orthorhombic uranium indium carbide (UInC) [Pmma]
functional: ML-DFT-r2SCAN
bulk modulus K: 89 GPa

PdPtIn2 [P-3m1], (20-21) surface
functional: ML-DFT-r2SCAN
vacuum work function: 4.26 eV

amorphous In58Sn28Ga14 oxide
functional: ML-r2SCAN+rVV10
remark: a learned potential made the glass
Young's modulus E: 115 GPa

Mn6V24NiRh4 [I4/mmm]
functional: ML-DFT-r2SCAN
formation energy: -0.21 eV atom⁻¹

orthorhombic La-Cu-Zn compound LaCu3Zn2 [Cmcm]
functional: ML-DFT-r2SCAN
ρ(300 K): 41.3 μΩ·cm

glassy As9Ge11Se70Te10
functional: ML-r2SCAN+rVV10
remark: a learned potential made the glass
density (d): 4.42 g/cc

tetragonal copper titanium tin iodide (CuTi8Sn7I48) [I4/mmm]
functional: ML-PBE0
estimated energy gap: 1.10 eV

LaGaO3/SrTi0.5Sn0.5O3 heterojunction on LaAl0.75Y0.25O3(001)
functional: an ML model of a dielectric-dependent hybrid + SOC
remark: this method failed a lab check
valence band offset of LaGaO3 with respect to SrSn0.5Ti0.5O3: 0.24 eV

glassy Sr0.67Zr0.33O1.33
functional: ML-r2SCAN+rVV10
remark: a learned potential made the glass
formation energy: -3.32 eV atom⁻¹

triclinic RbPO2S (001) [P-1], from the bulk band edges
functional: ML-DFT-HSE06
valence band maximum below the vacuum level: 6.50 eV

cubic Cs2Ti3Te7Mo3Pt3 [P213]
functional: ML-r2SCAN+rVV10
bulk modulus K: 47.5 GPa

CaMg5O6 [C2/m]
functional: ML-DFT-r2SCAN
m_h: 1.92 m0